{"formula": "BaVSe3", "sg": "C222_1, no. 20", "xc": "ML-r2SCAN+rVV10", "heat of formation [eV/atom]": -1.48}
{"formula": "Ca2BeZn3P4", "sg": "C2/m", "case": "C on P's site", "xc": "ML-r2SCAN with HSE06 band edges", "remark": "further charges may be stable", "(0/−1) CTL above the VBM [eV]": 0.00}
{"formula": "La0.5Bi0.5Sc0.25Lu0.75O3/SrSn0.25Zr0.75O3 heterojunction, pseudomorphic on CaZrO3(001)", "xc": "an ML model of a dielectric-dependent hybrid+SOC", "remark": "this method failed a lab check", "valence band offset (La0.5Bi0.5Sc0.25Lu0.75O3 relative to SrZr0.75Sn0.25O3) [eV]": 1.42}
{"formula": "a-SiYOxNy (Si:Y = 74:26, O:N = 33:67)", "xc": "ML-r2SCAN with HSE06's shift", "remark": "a learned potential made the glass; this method failed a lab check", "predicted Tauc gap [eV]": 4.38}
{"formula": "AgNiF3", "sg": "R-3, no. 148", "xc": "ML-r2SCAN+U+rVV10", "shear modulus G [GPa]": 14.6}
{"formula": "MgZnTe2(1 0 2) surface", "sg": "I-42d, no. 122", "case": "from the bulk band edges", "xc": "ML-hybrid DFT (HSE06)", "ionisation energy [eV]": 6.02}
{"formula": "KNa3CdRuO7(0 1 0) surface", "sg": "Cmcm, no. 63", "xc": "ML-DFT (r2SCAN)", "ionisation energy [eV]": 4.25}
{"formula": "AgAlS2(1 0 0) surface", "sg": "Fd-3m, no. 227", "xc": "an ML model of the study of adsorption in HSE06+D4 (starting from r2SCAN's structures)", "E_ads(O) from HSE06+D4 [eV]": 1.58}
{"formula": "Cs3CaGa3Po7", "sg": "R3m, no. 160", "xc": "ML-hybrid DFT (HSE06)", "predicted band gap [eV]": 0.67}
{"formula": "SrCaSi", "sg": "Pnma, no. 62", "case": "Au_i", "xc": "an ML model of the study of a defect (r2SCAN, against HSE06's band edges)", "remark": "further charges may be stable", "defect formation enthalpy at mid-gap E_F under the growth conditions most favourable to the defect [eV]": 1.32}
{"formula": "ScGe/GaAs(110) interface", "xc": "ML-DFT (r2SCAN)", "γ_int [J/m2]": -0.26}
{"formula": "BaNbVO6", "sg": "Pmc21", "xc": "ML-r2SCAN+U", "electron band mass [m_e]": 2.66}
{"formula": "BaSr2Y4Sc2S12", "sg": "P2_12_12_1, no. 19", "xc": "ML-r2SCAN+rVV10", "heat of formation [eV/atom]": -2.42}
{"formula": "Mn6Ni16As7", "sg": "I4/mmm", "case": "(310) surface", "xc": "ML-RPBE", "E_ad of O using RPBE [eV]": -0.36}
{"formula": "PaAu2Sn", "sg": "Fm-3m", "case": "(111) surface", "xc": "ML-DFT (PBEsol)", "work function [eV]": 4.62}
{"formula": "Mg17InAl11", "sg": "Cm, no. 8", "xc": "ML-DFT (r2SCAN)", "bulk modulus B [GPa]": 53}